TiSnSb (space group Fddd) by ML-r2SCAN+rVV10 -> elastic tensor component C66 61.9 GPa
tetragonal Al2MoTi5 (space group I4/mmm) by ML-DFT-r2SCAN -> λ at the reflectance dip 501 nm
Sb6TcGa (space group Pm-3) by ML-DFT-r2SCAN -> spectral reflectance R(λ) at 450 nm 59.8 %
tetragonal In3FeAu2Sc3 (space group P4/mmm) by ML-DFT-r2SCAN -> spectral reflectance R(λ) at 650 nm 53.8 %